According to ML-HSE06, rhombohedral Bi3YO6(2-1-13) surface (No. 148) (from the bulk band edges) has an E_vac − E_VBM of 5.37 eV.
According to ML-HSE06, a missing Np atom in monoclinic CsRb7Np12Zn4O48 (No. 12) (remark: further charges may be stable) has an acceptor ionization energy (0/−1) of 1.38 eV.